According to ML-DFT (r2SCAN), the CuSc/HfSiO4 interface (remark: a learned potential made the glass) has an unrelaxed W_sep of 2.83 J m⁻².
At the ML-DFT (r2SCAN) level, the GaRe/ZrO2 interface (remark: a learned potential made the glass) shows an unrelaxed W_sep of 0.91 J m⁻².
At the ML-DFT (r2SCAN) level, the Ca3Au/ZrO2 interface (remark: a learned potential made the glass) shows an unrelaxed W_sep of 3.06 J m⁻².
According to ML-DFT (r2SCAN), the BaOs/HfO2 interface (remark: a learned potential made the glass) has an unrelaxed W_sep of 2.09 J m⁻².
According to ML-DFT (r2SCAN), the Pb3Pt/ZrO2 interface (remark: a learned potential made the glass) has an unrelaxed W_sep of 0.23 J m⁻².
According to ML-DFT (r2SCAN), the crystalline Hf3IrC4/ZrO2 interface (remark: a learned potential made the glass) has an unrelaxed W_sep of 2.28 J m⁻².
According to ML-DFT (r2SCAN), the Zr3Ru/HfSiO4 interface, with 7 interfacial O atoms per nm² (remark: a learned potential made the glass) has an unrelaxed W_sep of 2.30 J m⁻².
According to ML-DFT (r2SCAN), BeZn on amorphous HfO2 (remark: a learned potential made the glass) has an unrelaxed W_sep of 2.49 J m⁻².
At the ML-DFT (r2SCAN) level, crystalline Ta3RhN4 on amorphous Al2O3 with 7 O/nm² between them (remark: a learned potential made the glass) shows an unrelaxed W_sep of 3.52 J m⁻².
According to ML-DFT (r2SCAN), the crystalline MnW/HfO2 interface, with 4.5 interfacial O atoms per nm² (remark: a learned potential made the glass) has an unrelaxed W_sep of 2.92 J m⁻².
At the ML-DFT (r2SCAN) level, Ti3Mn on amorphous HfO2 (remark: a learned potential made the glass) shows an unrelaxed W_sep of 3.86 J m⁻².
At the ML-DFT (r2SCAN) level, the CoW/SiO2 interface (remark: a learned potential made the glass) shows an unrelaxed W_sep of 1.41 J m⁻².
At the ML-DFT (r2SCAN) level, Cr3Ba on amorphous ZrO2 (remark: a learned potential made the glass) shows an unrelaxed W_sep of 2.54 J m⁻².
At the ML-DFT (r2SCAN) level, the crystalline TaAlN2/ZrO2 interface (remark: a learned potential made the glass) shows an unrelaxed W_sep of 2.73 J m⁻².
According to ML-DFT (r2SCAN), the crystalline W3Rh/Al2O3 interface (remark: a learned potential made the glass) has an unrelaxed W_sep of 2.47 J m⁻².
At the ML-DFT (r2SCAN) level, the SiOs/HfO2 interface (remark: a learned potential made the glass) shows an unrelaxed W_sep of 1.92 J m⁻².